Crystal, Space group, Functional, Result
B5H40C15O12, Pmn21, ML-r²SCAN+rVV10, rigidity modulus 8 GPa
Rb4PaTl2BiTe8, P2/m, ML-r²SCAN+rVV10, E_form -0.9 eV atom⁻¹
monoclinic La-Rh-Ga compound La8RhGa2, C2/m, ML-r2SCAN, estimated band gap 0.0 eV
KF, Fm-3m, ML-r2SCAN, electron effective mass 0.5 m₀